Calculated results with some random noise added

Within approximate HSE06 hybrid DFT, the Ba–In complex (Ba_{Hf}–In_{Hf}) in baddeleyite-type hafnium dioxide is found to have a pairing energy ((Ba_{Hf}–In_{Hf})′′′ from Ba_{Hf}′′ + In_{Hf}′, positive if bound) of -0.11 eV.

The Mg–vacancy complex (Mg_{Al}–V_{Al}) in α-aluminium oxide was studied in approximate HSE06 hybrid DFT (remark: Mg_Al–v_Al(-4) may not be converged; Mg_Al–v_Al can rearrange into a lower defect), where its trap level E_t − E_v (3-/4-) equals 3.08 eV.

The Zn–vacancy complex (Zn_{Al}–V_{Al}) in 2H-aluminium nitride was studied in approximate HSE06 hybrid DFT (remark: Zn_Al–v_Al can rearrange into a lower defect; v_Al can rearrange into a lower defect), where its pairing energy ((Zn_{Al}–V_{Al})^{×} from Zn_{Al}′ + V_{Al}^{•}, positive if bound) equals 0.36 eV.